Rough figures, taken from calculations and perturbed at random

approximate hybrid DFT (HSE06) run on α-quartz GeO2 (P3121, trigonal), interstitial Ar (Ar(i)) diffusion, q=0 finished: migration barrier (along [0 0 1]) = 0.46 eV